Rough figures, taken from calculations and perturbed at random

approximate HSE06 gives a V_O vacancy paired with a V_Zr vacancy in HfZrO4 in Pc (an ordered alloy) (remark: v_O–v_Zr(-6) may not be converged) a -4/-6 level below the conduction band minimum of 0.62 eV. approximate HSE06 predicts that interstitially diffusing As with charge +1 in bulk hexagonal BN (unpaired electrons: 2) has a diffusion barrier (within the (0 0 1) plane) of 0.06 eV.